| Crystal | Symmetry | System | Functional | Remark | Result |
|---|---|---|---|---|---|
| GaAsSb (Sb content 25%)/InP heterostructure on a (001) InAs substrate | - | - | ML-HSE06+SOC | this method failed a lab check | conduction-band edge of InP above that of GaAs₀.₇₅Sb₀.₂₅ 0.19 eV |
| RbNa₁₁TaSb₃S₁₆ | P2₁ | - | ML-r2SCAN+rVV10 | - | formation energy -1.06 eV atom⁻¹ |
| monolayer BiOI in contact with VS₂ | - | - | ML-r2SCAN+rVV10 | - | unrelaxed separation energy per unit area 0.26 J/m^2 |
| BiSnTe₂ | Cmcm | (011)-oriented surface | ML-r2SCAN+rVV10 | - | work function φ 4.39 eV |
| InGa₂As₃ | Cc | Sn substitutional on In (Sn_In) | ML-r2SCAN+rVV10 with HSE06 band edges | further charges may be stable | (0/+) level relative to the valence band maximum 0.99 eV |
| Sc₂HfRu₃ | P4/mmm | (001)-oriented surface | ML-DFT-r2SCAN | - | work function φ 3.17 eV |
| EuGd₂Se₄ | I-42d | temperature: 300 | ML-DFT-r2SCAN | - | κL (avg., isotopically pure, 300 K, r2SCAN-BTE) 1.22 W/(m K) |
| GaSi₂ | Cmmm | one silicon and one gallium atom with their lattice sites swapped, charge: 0 | ML-DFT-r2SCAN | - | formation energy of a pair of neighbouring anti-site defects 0.44 eV |